1. Zn3Te2S in P3m1: ML-r²SCAN mean κ_lat at 300 K with no phonon–isotope scattering (r2SCAN phonon BTE) 9.2 W/m·K
2. CaZrN2 in R-3m: ML-r²SCAN (remark: without LO-TO splitting) highest Γ-point phonon frequency 609 cm^-1
3. rhombohedral Zn4Se3S in R3m, N at the S position, at the chemical potential limit most favorable to the defect: ML-r2SCAN with HSE06 band edges (remark: further charges may be stable) E_form (EF at midgap) 1.56 eV
4. nickel monoaluminide (110)/tin monoxide (001): ML-r2SCAN+rVV10 with HSE06 band edges Schottky barrier to the conduction band -0.28 eV
5. orthorhombic SrCuP2 in Fmm2: ML-r²SCAN formation energy -0.72 eV/atom
6. Ba2ZnBi2 (010)/AlGaN2 (100) [wurtzite (11-20)] stack: ML-r2SCAN+rVV10 with HSE06 band edges valence band step from AlGaN2 to Ba2ZnBi2 2.71 eV
7. (131)-oriented orthorhombic Ba2Ta2O7 surface in Cmcm: ML-r2SCAN+rVV10 γ_surf 1.11 J m⁻²
8. Bi0.63La0.22Si0.15O1.58 glass: ML-r2SCAN+rVV10 (remark: a learned potential made the glass) Young's modulus 49.9 GPa
9. (21-30)-oriented trigonal ThCuPtN2 surface in P3m1: ML-r2SCAN+rVV10 WF 3.78 eV
10. (0001)-oriented hexagonal Zr4GaPbC2 surface in P-6m2: ML-r²SCAN γ_surf 1.63 J m⁻²
11. tetragonal Sr3Fe2O3 in P4/nmm: ML-r2SCAN+rVV10 B0 87 GPa
12. tetragonal BeZn9Si6Ni2Pd12 in P-4m2: ML-r²SCAN formation energy -0.47 eV/atom